Estimates, from a fitted model

ML-estimated photoemission threshold [electron volts]:
Sr2Cr2O7F2 8.3
CsRbBrCl 6.8
K3Lu2I9 [P-3m1] 6.3
Yb3K6Sb5 2.9
ZrS1.62Se0.38 6.8
hexagonal Mg1.57Sn0.43N2 [No. 186] 4.8
In0.15Ga0.85As 5.4
KFeO3Cl5 7.7
cubic CH5N2SnF3 [No. 221] 7.3
K3GeAg4F3 4.2
Ca2P6Sr2Zn5 4.4
CH6NPdCl3 6.7
ordered K0.5Cs0.5Cl 7.4
triclinic N7Br5 [No. 2] 7.0
trigonal OSeZr [No. 164] 6.4
SnH5CI2.17Br0.83N2 5.7